monolayer phosphorene on Bi(01-12) / ML-r²SCAN+rVV10 / unrelaxed work of adhesion 0.4 J/m^2
non-crystalline (CaO)0.667(Al2O3)0.333 / ML-r²SCAN+rVV10 (remark: a learned potential made the glass) / density 2.9 g cm⁻³
GeNiPd(11-21) slab (space group P-62m) / ML-RPBE / oxygen adsorption energy calculated with the RPBE functional 0.6 eV
CaGeNa2Se4 (space group I-42m), neutral point defect V(Se), Se-rich conditions / ML-r2SCAN meta-GGA / energy of formation 1.8 eV